Machine-learning estimates, not calculations

ML-estimated HSE06 predicts that I migration by the interstitial mechanism in BN (F-43m) (zinc-blende, charge -1) has a migration barrier of 2.92 eV.
ML-HSE06 gives interstitial Hf (Hf_i) diffusion in zinc selenide (charge state +4) a migration barrier of 1.75 eV.
surrogate HSE06 predicts that a pair made of a substitutional Ta impurity at the Y site and a substitutional Ag impurity at the Y site in bixbyite yttrium oxide has an association energy ((Ag_Y–Ta_Y)[-] from Ag_Y[2-] + Ta_Y[+], > 0 is attractive) of 0.81 eV.
ML-estimated HSE06 predicts that interstitial Cu (Cu_i) diffusion in gallium arsenide (charge state +2) has a migration barrier of 0.52 eV.
estimated HSE06 predicts that a pair made of a substitutional Y impurity at the In site and a substitutional La impurity at the In site in bixbyite indium oxide has an association energy ((La_In–Y_In)[+] from La_In[+] + Y_In[0], > 0 is attractive) of 0.08 eV.
ML-predicted HSE06 gives Mg on Ga's site next to Ta on Ga's site in zinc-blende GaP (F-43m) an association energy (Fermi level at the conduction band minimum, > 0 is attractive) of 0.07 eV.
ML-predicted HSE06 predicts that Si on O's site next to a vacancy of O in monoclinic ZrO2 (P21/c) has an association energy ((Si_O–V_O)[6+] from Si_O[4+] + V_O[2+], > 0 is attractive) of -0.1 eV.
ML-estimated r²SCAN gives migration of the P_O–V_O pair in monoclinic hafnium oxide (charge state +1) a migration barrier of 2.59 eV.
estimated HSE06 gives Fe on Si's site next to O on N's site in beta-Si3N4 (P63/m) an association energy ((Fe_Si–O_N)[0] from Fe_Si[-] + O_N[+], > 0 is attractive) of 1.38 eV.
ML-estimated HSE06 predicts that F on O's site next to Sn on Hf's site in HfSiO4 (I41/amd) (remark: shallow levels aren't counted) has a charge-state transition level (+/-) referenced to the VBM of 4.44 eV.
ML-predicted HSE06 predicts that a pair made of a Te substitutional and an As substitutional in germanium has an association energy ((As_Ge–Te_Ge)[+] from As_Ge[+] + Te_Ge[2+] + 2 e⁻, > 0 is attractive) of 0.29 eV.
estimated r²SCAN predicts that C migration by the interstitial mechanism in Si2N2O (Cmc21) (orthorhombic, charge +4) has a migration barrier of 1.76 eV.
surrogate r²SCAN gives interstitial Ta (Ta_i) diffusion in aluminum arsenide (charge state 0) a migration barrier of 1.9 eV.
estimated HSE06 gives a pair made of a substitutional Sn impurity at the Ga site and a substitutional Nb impurity at the Ga site in IGZO (No. 10) (ordered alloy) (remark: shallow levels aren't counted) a charge-state transition level (2+/+) referenced to the VBM of 2.98 eV.
ML-estimated HSE06 gives Ga on Ge's site next to interstitial Fe in rutile GeO2 (P42/mnm) an association energy (Fermi level at the valence band maximum, > 0 is attractive) of 1.35 eV.
estimated HSE06 gives a pair made of a substitutional Ti impurity at the Ga site and a substitutional Na impurity at the Ga site in gallium nitride (remark: shallow levels aren't counted) a charge-state transition level (+/0) referenced to the VBM of 0.21 eV.
ML-predicted r²SCAN predicts that interstitial As (As_i) diffusion in zinc oxide (charge state +1) has a migration barrier of 0.81 eV.
estimated HSE06 predicts that Ga on P's site next to O on P's site in zinc-blende InP (F-43m) has an association energy (Fermi level in the middle of the gap, > 0 is attractive) of 0.55 eV.
ML-HSE06 predicts that Na on Hf's site next to Ti on Hf's site in HfZrO4 (Pc) (an ordered alloy) (remark: shallow levels aren't counted) has a charge-state transition level (0/-) under the CBM of 4.59 eV.
surrogate r²SCAN predicts that the silver–vacancy pair moving on the nitrogen sublattice in TiN has a migration barrier of 3.67 eV.
ML-HSE06 predicts that a pair made of a Cl interstitial defect and a Pd substitutional in silicon (remark: shallow levels aren't counted) has a charge-state transition level (+/0) referenced to the VBM of 0.58 eV.
estimated r²SCAN gives W migration by the vacancy mechanism in SiC (P63mc) (4H, on Si's site, paired with a vacancy of Si, charge +2) a migration barrier of 5.35 eV.
ML-estimated HSE06 gives Ba on Ti's site next to interstitial N in rutile TiO2 (P42/mnm) (remark: shallow levels aren't counted) a charge-state transition level (2+/+) referenced to the VBM of 0.89 eV.
estimated HSE06 predicts that a pair made of a substitutional Sr impurity at the Mg site and a substitutional La impurity at the Mg site in magnesium oxide has an association energy ((La_Mg–Sr_Mg)[+] from La_Mg[+] + Sr_Mg[0], > 0 is attractive) of -0.03 eV.
estimated HSE06 predicts that a pair made of a substitutional Mg impurity at the Zr site and a substitutional In impurity at the Zr site in zircon-type ZrSiO4 (remark: shallow levels aren't counted) has a charge-state transition level (+/0) referenced to the VBM of 0.28 eV.
ML-estimated HSE06 gives a pair made of a substitutional I impurity at the O site and a substitutional Ga impurity at the Si site in alpha-quartz silica an association energy ((Ga_Si–I_O)[2+] from Ga_Si[0] + I_O[2+], > 0 is attractive) of 3.04 eV.
ML-predicted HSE06 gives a pair made of a Li interstitial defect and a substitutional Ni impurity at the Ga site in beta-gallium oxide (remark: shallow levels aren't counted) a charge-state transition level (+/0) referenced to the VBM of 1 eV.
ML-predicted HSE06 predicts that a pair made of a substitutional Mo impurity at the Sc site and a substitutional Al impurity at the Sc site in cubic scandium oxide (No. 206) (remark: shallow levels aren't counted) has an acceptor ionization energy (0/-) of 5 eV.
ML-predicted HSE06 gives Lu migration by the interstitial mechanism in WS2 (P63/mmc) (bulk 2H, charge +3) a migration barrier of 1.35 eV.
ML-HSE06 gives Be on Al's site next to N on O's site in alpha-Al2O3 (R-3c) an association energy ((Be_Al–N_O)[3+] from Be_Al[0] + N_O[3+], > 0 is attractive) of 2.78 eV.
estimated HSE06 predicts that a pair made of a Na substitutional and a Be substitutional in carbon (No. 227) has an association energy ((Be_C–Na_C)[+] from Be_C[0] + Na_C[+], > 0 is attractive) of 6.41 eV.
ML-estimated HSE06 gives a pair made of a substitutional Lu impurity at the Zn site and a substitutional Li impurity at the Zn site in sphalerite (zinc sulfide) an association energy (Fermi level at the valence band maximum, > 0 is attractive) of 0.52 eV.